Estimates, from a fitted model

For each compound: ML-estimated Debye characteristic temperature [K]; ML-estimated bulk modulus B [GPa]; ML-estimated thermal conductivity [W/(cm K)]; ML-estimated melting point [kelvins]
Ag(NiS)$_2$, 270 90 0.13 1200
DyZnIn, 260 69 0.20 1400
K$_5$Se$_3$, 200 22.2 0.013 1100
EuNiBi2, 160 51 0.10 1200
As4Te3Rh3, 330 125 0.071 1400
Y$_8$Mg$_3$Ni, 250 44.8 0.020 1100
Eu$_{0.89}$Ir$_{3.8}$Fe$_{0.2}$P$_{12}$, 400 166 0.075 1700
YGeTe$_3$, 180 29.6 0.013 1200
V3Ga0.9Sn0.1, 410 157 0.062 1700
SbZn$_{13}$, 280 70 0.44 760
Pr0.98Sb0.81Te1.2Se0.01, 220 61 0.09 1700
Cd$_{0.94}$Sr$_{0.06}$O, 340 140 0.041 1600
Ba$_{0.6}$F$_3$LiSr$_{0.4}$, 410 72 0.022 1200
MgGeAs$_2$, 300 63 0.08 1100
YNi$_2$Ge$_2$, 350 121 0.23 1700
DyB2Ir2, 270 202 0.22 2200